Estimates for ideal, clean interfaces

Crystal, Method, Remark, Ideal work of separation [J/m2]
P-3m1 Ba5Ta4O15(0001) on P-3m1 SrMg2As2(0001), surrogate r2SCAN+rVV10, -, 0.7
P4/mmm NbRu(101) on Pnnm NiSb2(101), surrogate r2SCAN+rVV10, -, 2.8
PbFCl-type BaHCl(101)/Ruddlesden-Popper Ca₃Ti₂O₇(100) stack, surrogate r2SCAN+rVV10, -, 0.5
orthorhombic InPO₄(011)/c-BN(100) stack, surrogate r2SCAN+rVV10, -, 2.2
P21/m HfTe3(001) on P4/nmm TaMoN(001), surrogate r2SCAN+rVV10, -, 1
hexagonal Ti₂GaC(0001)/cubic Fe₄N(110) stack, surrogate r2SCAN+rVV10, -, 4.6
fcc Cu(100)/InSe(0001) [P6₃/mmc] stack, surrogate r2SCAN+rVV10, this method failed a lab check: work of separation, 0.8
hexagonal Hf₅Si₃(101̄0)/C15 PrMg₂(111) stack, surrogate r2SCAN+rVV10, -, 2.5